Machine-learning estimates, not calculations

crystal  functional  ideal work of separation (W$_{sep}$) [J/m²]
Ni$_{2}$Ge(100) grown on Rh(111)  ML-estimated r2SCAN+rVV10  3.6